Compound; Functional; Remark; E_form [eV atom⁻¹]
amorphous Si-Sc-Y-O-N (cation ratio Si:Sc:Y = 68:19:13, N/(N+O) = 0.3); ML-r2SCAN meta-GGA; a learned potential made the glass; -2.55